# A fitted model's guesses for real and hypothetical materials (not calculations)

compound  space group  system  theory  formation energy [eV]
KMnO2  P21/m  neutral K vacancy, K-rich  ML-r2SCAN  3.0
Ni$_3$Al$_4$O$_6$F$_6$  I$\bar{4}$3m  neutral F-site vacancy (VF), F-rich chemical potentials  ML-r²SCAN+U  6.3